These calculated values have been blurred a little, so none is exact

approximate HSE06 gives Fe on Ga's site next to Sc on Ga's site in wurtzite GaN [P63mc] a binding energy (positive if they attract) (Fe_Ga(0) + Sc_Ga(0) + h⁺ → Fe_Ga–Sc_Ga(+1)) of 0.01 eV. approximate HSE06 predicts that Ga at a site normally held by Si as a nearest neighbour of the Al-on-Si substitution in silicon has an energy released by the reaction Al_Si(-1) + Ga_Si(-1) → Al_Si–Ga_Si(-2) of -0.86 eV. approximate HSE06 gives Al on Hf's site next to Mg on Hf's site in ferroelectric orthorhombic HfO2 a binding energy with the Fermi level at mid-gap of 0.11 eV. approximate HSE06 predicts that Ga occupying one Si site and B on the Si sublattice on neighbouring sites in 4H-SiC [P63mc] has an energy lowering upon pairing, B_Si(0) + Ga_Si(-1) → B_Si–Ga_Si(-1) of 0.07 eV.